Approximate values from a learned model:

ML-r2SCAN+rVV10 shifted to the HSE06 gap gives Cs3Y3HfS8 (R-3m) an absorption threshold for vertical transitions at α = 1 μm⁻¹ of 3.24 eV. ML-r2SCAN shifted to the HSE06 gap predicts that TlAlC4N4 (I41/a, No. 88) has an absorption threshold for vertical transitions at α = 1 μm⁻¹ of 5.94 eV.